Crystal, Space group, Case, Theory, Remark, Result
SbAsS3, Pnma, C on As's site, "an ML model of the study of a defect (r2SCAN+rVV10, against HSE06's band edges)", further charges may be stable, mid-gap defect formation energy in the most favourable chemical-potential limit 2.01 eV
S, P3121, "point defect N_S, growth conditions most conducive to defect formation", ML-r2SCAN+rVV10 with HSE06 band edges, further charges may be stable, defect formation energy at mid-gap 2.73 eV
Sr5OS4, I-4m2, "point defect La_Sr, growth conditions most conducive to defect formation", ML-r2SCAN with HSE06 band edges, further charges may be stable, defect formation energy at mid-gap -0.99 eV
Mg2BrF3, R-3m, "interstitial Mg, in the growth that favours it most", ML-r2SCAN+rVV10 with HSE06 band edges, further charges may be stable, defect formation energy at mid-gap 0.45 eV